Surrogate-model predictions for real and hypothetical materials.

| formula | symmetry | method | remark | result |
|---|---|---|---|---|
| CaMg₃ | P6₃/mmc | ML-DFT (r2SCAN) | - | daylight through a 10 nm film 39.9 % |
| BaAg₂F₈ | I422 | ML-DFT (r2SCAN) | - | mean longitudinal polar phonon 25.6 meV |
| AgInMoO5 | C2/c | ML-DFT (r2SCAN) | - | elastic constant (C13) 44 GPa |
| NbCr3Pt4 | I4/mmm | ML-DFT (r2SCAN) | - | elastic constant (C33) 317 GPa |
| CsMg₃PTe₂ | P4₂/mmc | ML-DFT (r2SCAN) | - | elastic constant (C44) 13.6 GPa |
| C₄H₄F₃LiO₆S | P2₁/c | ML-r2SCAN+rVV10 shifted to the HSE06 gap | - | direct absorption at 589 nm 0.0 per μm |
| Sr₉Mg₆In₁₀Sn₂ | P4/mbm | ML-DFT (r2SCAN) | - | resistivity times mean free path 35.0 ×10⁻¹⁶ Ω m² |
| Ba2(PO4)I | P21/c | ML-r2SCAN+SOC | - | r2SCAN gap with the coupling 4.75 eV |
| Sc₄Zn₃Sn | R3̄m | ML-DFT (r2SCAN) | - | interband ε2 (3 eV) 13.1 |
| Bi(SO₄)F | C2/m | ML-r2SCAN shifted to the HSE06 gap | - | birefringence at long wavelengths 0.030 |
| Zr₄UAl₂Te₆Os₂ | Amm2 | ML-DFT (r2SCAN) | - | longitudinal sound speed 4.04 km/s |
| Ni₂Co₃Si | Pm | ML-DFT (r2SCAN) | probably metallic, and in good metals electrons carry most of the heat | minimum lattice thermal conductivity 1.48 W/(m K) |
| Sc₂GeO₅ | C2/c | ML-DFT (r2SCAN) | - | reflectance below the gap 0.101 |
| Pb₆HgS₄ | Cmcm | ML-DFT (r2SCAN) | - | interband ε2 (1.25 eV) 11.7 |
| MnPdSi₆ | P1 | ML-r2SCAN+rVV10 | - | mean sound speed 4.58 km/s |
| La4Zn5P | P-3m1 | ML-r2SCAN+rVV10 | - | Young's modulus 59 GPa |